Machine-learning estimates, not calculations

α-quartz SiO2, Mg_Si substitutional defect and one Cu atom in an interstitial position side by side by ML-predicted HSE06 -> binding energy (positive if they attract) (Mg_Si(0) + Cu_i(+2) → Mg_Si–Cu_i(+2)) 1.98 eV
wurtzite AlN, Ge on Al's site next to W on Al's site by surrogate HSE06 -> E_B (neutral) 1.1 eV
zinc-blende SiGe, B on Ge's site next to interstitial C, an ordered alloy by surrogate HSE06 -> complex binding energy, B_Ge(-1) + C_i(+1) → B_Ge–C_i(0) 1.36 eV
antiferrodistortive SrTiO3, Fe at a Ti site beside Cd on the Sr site by ML-HSE06 -> binding energy (positive if they attract) (Cd_Sr(0) + Fe_Ti(-1) → Cd_Sr–Fe_Ti(-1)) -0.04 eV
InGaZnO4 (space group P2/m), Zr_Zn substitutional defect in the first coordination shell of Sn occupying one Ga site, an ordered alloy by ML-predicted HSE06 -> binding energy associated with Sn_Ga(+1) + Zr_Zn(+2) → Sn_Ga–Zr_Zn(+3) -0.57 eV
α-Ge, Na_Ge-Mn_i complex by surrogate HSE06 -> binding energy (positive if they attract) (Fermi level at the conduction band's bottom) 1.53 eV
α-Al2O3 (space group R-3c), Ni_Al substitutional defect and the V_Al defect on neighbouring sites by ML-estimated HSE06 -> binding energy of the -5 complex -1.48 eV
β-Si3N4 (space group P63/m), Mg occupying one Si site and Nb occupying one Si site side by side by estimated HSE06 -> charge-conserving binding energy for Mg_Si(0) + Nb_Si(+1) → Mg_Si–Nb_Si(+1) 0.75 eV
zinc-blende InP, Ga_In-Fe_i pair by ML-estimated HSE06 -> association energy for Ga_In(0) + Fe_i(+2) → Ga_In–Fe_i(+2) 0.16 eV
orthorhombic Si2N2O, Y substituting for Si and the N monovacancy side by side by estimated HSE06 -> pair binding energy at total charge -2 0.59 eV
m-HfO2, Te substituting for O as a nearest neighbour of F at a site normally held by O by ML-predicted HSE06 -> binding energy for all-neutral constituents 0.76 eV
Cu2O (space group Pn-3m), substitutional C on the O site immediately neighbouring a vacancy left by a missing Cu atom by ML-estimated HSE06 -> reaction energy gain for C_O(0) + v_Cu(-1) → C_O–v_Cu(-1) 0.54 eV